These calculated values have been blurred a little, so none is exact.

According to approximate r2SCAN meta-GGA, the lowest energy found at a separation of 4.71 Å relative to the nearest-neighbor pair (charge state 0) for the V_Ge–V_Ge pair in diamond-cubic germanium (remark: v_Ge–v_Ge(0) may not be converged) equals about 1.7 eV.
Our approximate r2SCAN with HSE06 band edges estimate of the Schottky barrier Φn for Rh2Si on GaSb(110) (remark: this method failed a lab check: a barrier's change between two contacts on one III–V crystal; this method failed a lab check: a barrier's change between two nitrides or other such compounds on Si or Ge) is about 0.37 eV.
Q: What is the approximate r2SCAN meta-GGA 3D migration energy Em (upper bound) for interstitial zinc (Zn_i) diffusion in 4H-carborundum (net charge 0)? A: 1.33 eV.
Checked the approximate HSE06 hybrid DFT three-dimensional migration energy for interstitial nitrogen (N_i) diffusion in rhombohedral lithium metatantalate (triply negative) and got 1.52 eV.
At the approximate r2SCAN meta-GGA level, the metastable E(2+/+) - E_VBM for the V_O–H_i pair in alpha-quartz germanium oxide (P3121, no. 152) is 0.6 eV.
The entry for the Mg_Si–F_i pair in alpha-quartz silicon dioxide (remark: Mg_Si–F_i(+2) can rearrange into a lower defect; the host may rearrange around Mg_Si–F_i(+2); Mg_Si–F_i(+1) can rearrange into a lower defect; the host may rearrange around Mg_Si–F_i(+1); Mg_Si–F_i can rearrange into a lower defect) records the approximate HSE06 hybrid DFT E_CBM - E(2+/+) as about 6.55 eV.
The approximate r2SCAN meta-GGA result for the lowest energy found at a separation of 4.04 Å relative to the nearest-neighbor pair (charge state 0) of the F_O–Y_Hf pair in hafnon (hafnium orthosilicate) is about 0.3 eV.
For a bilayer with GeI2 on top of BiTeBr, the conduction band offset Ec(top layer) − Ec(bottom layer) expected from approximate r2SCAN+rVV10 with HSE06 band edges is about 1.51 eV.
